Learned estimates of DFT results for known or invented materials.

With ML-r²SCAN, we obtain for Cu$_3$OsSc$_4$ (P4/mmm, No. 123) a reflectance (λ = 650 nm) of 46.8 %.
Calculations on Zr$_5$CBi$_3$ (P6$_3$/mcm, No. 193) with ML-r²SCAN yield a reflectance (λ = 650 nm) of 52.8 %.
With ML-r²SCAN, we obtain for LaRhInTl (R3m) a reflectance (λ = 650 nm) of 54.1 %.
With ML-r²SCAN, we obtain for SnScZr$_3$N$_2$O (F$\bar{4}$3m, No. 216) a reflectance (λ = 650 nm) of 53.1 %.
With ML-r²SCAN, we obtain for CTiAl$_2$Zn (I$\bar{4}$m2, No. 119) a reflectance (λ = 650 nm) of 49.4 %.
With ML-r²SCAN, we obtain for VZrTe (I4/mmm, No. 139) a reflectance (λ = 650 nm) of 47.7 %.
With ML-r²SCAN, we obtain for LaNiGa2Al4 (P4/mmm) a reflectance (λ = 650 nm) of 52.9 %.
With ML-r²SCAN, we obtain for AlZn3Si8Os8 (C2/m) a reflectance (λ = 650 nm) of 38.3 %.
With ML-r²SCAN, we obtain for Pt$_4$RuAl$_6$Y$_3$ (C2/m, No. 12) a reflectance (λ = 650 nm) of 55.7 %.
With ML-r2SCAN+rVV10, we obtain for AuBa$_4$S$_3$ (Pmmm, No. 47) a reflectance (λ = 650 nm) of 9.4 %.
Calculations on Y6Bi2SbSe3 (Pca21) with ML-r2SCAN+rVV10 yield a reflectance (λ = 650 nm) of 27.3 %.
Calculations on PtSb2 (Pnnm) with ML-r²SCAN yield a reflectance (λ = 650 nm) of 53.5 %.
Calculations on Ir$_2$TiZrCa (I$\bar{4}$m2, No. 119) with ML-r²SCAN yield a reflectance (λ = 650 nm) of 44.8 %.
Calculations on Au$_4$LaSr (Immm, No. 71) with ML-r²SCAN yield a reflectance (λ = 650 nm) of 55.1 %.
With ML-r²SCAN, we obtain for Mo$_8$Ta (I4/mmm, No. 139) a reflectance (λ = 650 nm) of 60.8 %.
Calculations on Sr$_3$Si$_2$Ga$_9$ (Immm, No. 71) with ML-r²SCAN yield a reflectance (λ = 650 nm) of 59.8 %.
With ML-r²SCAN, we obtain for In$_3$IrScLa (Pmma, No. 51) a reflectance (λ = 650 nm) of 56.3 %.
Calculations on CuPt$_2$Ca$_4$ (R$\bar{3}$m, No. 166) with ML-r²SCAN yield a reflectance (λ = 650 nm) of 55.8 %.
Calculations on ZnAu$_2$NiPt$_4$ (R$\bar{3}$m, No. 166) with ML-r²SCAN yield a reflectance (λ = 650 nm) of 67.0 %.
Calculations on Au$_2$Ag$_2$Ca$_3$ (Cmmm, No. 65) with ML-r²SCAN yield a reflectance (λ = 650 nm) of 64.2 %.
Calculations on PuNb7V8Rh16 (P4/mmm) with ML-r²SCAN yield a reflectance (λ = 650 nm) of 62.0 %.
With ML-r²SCAN, we obtain for AuAg$_2$LaSr$_3$ (Pm$\bar{3}$, No. 200) a reflectance (λ = 650 nm) of 61.4 %.
Calculations on Pd$_7$CuLi$_8$Se$_{32}$ (Pmn2$_1$, No. 31) with ML-r²SCAN yield a reflectance (λ = 650 nm) of 39.8 %.
With ML-r²SCAN, we obtain for Au$_6$PtPdTa (Pmm2, No. 25) a reflectance (λ = 650 nm) of 56.4 %.
With ML-r²SCAN, we obtain for Sn$_2$AgIrLa (I$\bar{4}$m2, No. 119) a reflectance (λ = 650 nm) of 43.9 %.
With ML-r²SCAN, we obtain for Ga$_3$InIr$_4$Ba$_2$ (P$\bar{4}$m2, No. 115) a reflectance (λ = 650 nm) of 56.5 %.
With ML-r²SCAN, we obtain for AlInAgZr (Pmmm, No. 47) a reflectance (λ = 650 nm) of 47.4 %.
With ML-r²SCAN, we obtain for Rh$_3$CuAl$_2$Y$_5$Pr$_2$ (I4/mcm, No. 140) a reflectance (λ = 650 nm) of 55.1 %.
With ML-r²SCAN, we obtain for AuPt$_{11}$Co$_2$Al$_2$Ti$_4$ (F$\bar{4}$3m, No. 216) a reflectance (λ = 650 nm) of 56.3 %.
Calculations on Cu$_4$Na$_3$Ag$_2$ (C2/m, No. 12) with ML-r²SCAN yield a reflectance (λ = 650 nm) of 71.1 %.
Calculations on SnMoNb$_{14}$ (P4/mmm, No. 123) with ML-r²SCAN yield a reflectance (λ = 650 nm) of 64.9 %.
Calculations on Rh$_2$Pd$_2$GaZn$_6$AlCa$_{10}$ (P3m1, No. 156) with ML-r²SCAN yield a reflectance (λ = 650 nm) of 65.8 %.